Machine-learning estimates, not calculations

- baddeleyite-type HfO2, complex of Se on the O sublattice and a single Sn atom replacing Hf at nearest-neighbour separation: estimated HSE06 (remark: shallow levels aren't counted) +8/+6 ionization level above the VBM 0.23 eV